# Properties predicted by machine learning for known or invented materials

[ML-r²SCAN+rVV10 with HSE06 band edges] nickel ditelluride contact to 1L-PtS₂ (remark: this method failed a lab check): n-type Schottky barrier height = 0.68 eV
[ML-r²SCAN+rVV10 with HSE06 band edges] monolayer WSe2 on HfN(100) (remark: this method failed a lab check): n-type Schottky barrier height = 0.42 eV
[ML-r²SCAN+rVV10 with HSE06 band edges] niobium nitride (100) contact to 1L-PtS₂ (remark: this method failed a lab check): n-type Schottky barrier height = 0.89 eV
[ML-r²SCAN+rVV10 with HSE06 band edges] monolayer GaSe on Os(0001) (remark: this method failed a lab check): n-type Schottky barrier height = 0.87 eV
[ML-r²SCAN+rVV10 with HSE06 band edges] monolayer HfS2 on Mo(110) (remark: this method failed a lab check): n-type Schottky barrier height = 0.41 eV
[ML-r²SCAN+rVV10 with HSE06 band edges] monolayer SnS on CuZn(110) (remark: this method failed a lab check): n-type Schottky barrier height = 0.97 eV
[ML-r²SCAN+rVV10 with HSE06 band edges] hafnium ditelluride contact to 1L-PtSe₂ (remark: this method failed a lab check): n-type Schottky barrier height = 0.80 eV
[ML-r²SCAN+rVV10 with HSE06 band edges] iridium(110) contact to 1L-HfSe₂ (remark: this method failed a lab check): n-type Schottky barrier height = 0.42 eV
[ML-r²SCAN+rVV10 with HSE06 band edges] monolayer PdS2 on NiAl(110) (remark: this method failed a lab check): n-type Schottky barrier height = 0.77 eV
[ML-r²SCAN+rVV10 with HSE06 band edges] silver(100) contact to 1L-BiOI (remark: this method failed a lab check): n-type Schottky barrier height = -0.57 eV
[ML-r²SCAN+rVV10 with HSE06 band edges] monolayer SnS2 on Pb(110) (remark: this method failed a lab check): n-type Schottky barrier height = 0.16 eV
[ML-r²SCAN+rVV10 with HSE06 band edges] monolayer MoSi2N4 on PdBi2 (remark: this method failed a lab check): n-type Schottky barrier height = 0.16 eV
[ML-r²SCAN+rVV10 with HSE06 band edges] Nb₂CS₂ contact to 1L-SnO (remark: this method failed a lab check): n-type Schottky barrier height = 3.14 eV
[ML-r²SCAN+rVV10 with HSE06 band edges] monolayer antimonene on Hf(0001) (remark: this method failed a lab check): n-type Schottky barrier height = 0.81 eV
[ML-r²SCAN+rVV10 with HSE06 band edges] molybdenum(100) contact to 1L-MoSSe (Se side down) (remark: this method failed a lab check): n-type Schottky barrier height = 0.82 eV
[ML-r²SCAN+rVV10 with HSE06 band edges] monolayer PbI2 on RhTe2 (remark: this method failed a lab check): n-type Schottky barrier height = 0.78 eV
[ML-r²SCAN+rVV10 with HSE06 band edges] cobalt(0001) contact to 1L-phosphorene (remark: this method failed a lab check): n-type Schottky barrier height = 0.57 eV
[ML-r²SCAN+rVV10 with HSE06 band edges] hafnium ditelluride contact to 1L-SnO (remark: this method failed a lab check): n-type Schottky barrier height = 2.63 eV
[ML-r²SCAN+rVV10 with HSE06 band edges] nickel disilicide (111) contact to 1L-GeS (remark: this method failed a lab check): n-type Schottky barrier height = 1.12 eV
[ML-r²SCAN+rVV10 with HSE06 band edges] monolayer WSi2N4 on Ca2N (remark: this method failed a lab check): n-type Schottky barrier height = 0.20 eV
[ML-r²SCAN+rVV10 with HSE06 band edges] molybdenum(110) contact to 1L-Sb₂Te₃ (remark: this method failed a lab check): n-type Schottky barrier height = -0.27 eV
[ML-r²SCAN+rVV10 with HSE06 band edges] palladium ditelluride contact to 1L-GaSe (remark: this method failed a lab check): n-type Schottky barrier height = 1.32 eV
[ML-r²SCAN+rVV10 with HSE06 band edges] monolayer phosphorene on Rh(100) (remark: this method failed a lab check): n-type Schottky barrier height = 0.38 eV
[ML-r²SCAN+rVV10 with HSE06 band edges] vanadium diselenide contact to 1L-SnS (remark: this method failed a lab check): n-type Schottky barrier height = 1.78 eV
[ML-r²SCAN+rVV10 with HSE06 band edges] tantalum nitride (110) contact to 1L-PbI₂ (remark: this method failed a lab check): n-type Schottky barrier height = 1.04 eV
[ML-r²SCAN+rVV10 with HSE06 band edges] monolayer MoS2 on Ta(111) (remark: this method failed a lab check): n-type Schottky barrier height = 0.70 eV
[ML-r²SCAN+rVV10 with HSE06 band edges] cadmium(101̄0) contact to 1L-GaSe (remark: this method failed a lab check): n-type Schottky barrier height = 0.73 eV
[ML-r²SCAN+rVV10 with HSE06 band edges] rhodium(110) contact to 1L-ZrS₃ (remark: this method failed a lab check): n-type Schottky barrier height = 0.37 eV
[ML-r²SCAN+rVV10 with HSE06 band edges] monolayer ZrSe2 on PtTe (remark: this method failed a lab check): n-type Schottky barrier height = 0.24 eV
[ML-r²SCAN+rVV10 with HSE06 band edges] tantalum diselenide contact to 1L-α-In₂Se₃ (octahedral indium down) (remark: this method failed a lab check): n-type Schottky barrier height = 0.25 eV
[ML-r²SCAN+rVV10 with HSE06 band edges] monolayer MoS2 on Cu(111) (remark: this method failed a lab check): n-type Schottky barrier height = 0.50 eV
[ML-r²SCAN+rVV10 with HSE06 band edges] nickel(100) contact to 1L-InSe (remark: this method failed a lab check): n-type Schottky barrier height = 0.58 eV